Estimated by a model fitted to DFT

compound & method & work per unit area to separate the interface into two free surfaces [J/m^2] \\
\hline
Tc(0001) (P6$_{3}$/mmc)/Cu$_{6}$Sn$_{5}$(001) (C2/c) interface & ML-estimated r2SCAN+rVV10 & 3.1 \\
PtSn$_{2}$(111) (Fm$\bar{3}$m)/ScSe(100) (Fm$\bar{3}$m) interface & ML-estimated r2SCAN+rVV10 & 1.2 \\